Crystal; Theory; Remark; Work of separation W_sep without relaxation [J m-2]
Re₃Fe gate on a-HfSiO₄, with 2 O/nm² at the interface; ML-DFT-r2SCAN; a learned potential made the glass; 1.39